Surrogate-model predictions

Within surrogate HSE06, interstitial Cu next to interstitial Cu in monoclinic HfO2 (P21/c) is found to have an Eb (Cu_i[2+] + Cu_i[2+] → (Cu_i-Cu_i)[4+], isolated defects minus complex) of -0.65 eV.
The O_i-Ga_i complex in beta-Ga2O3 was studied in surrogate HSE06, where its Eb (EF = Ev + Eg/2, isolated defects minus complex) equals 1.2 eV.
The N_C-Cl_Si complex in beta-SiC was studied in ML-estimated HSE06, where its Eb (Cl_Si[1+] + N_C[1+] → (Cl_Si-N_C)[2+], isolated defects minus complex) equals 0.45 eV.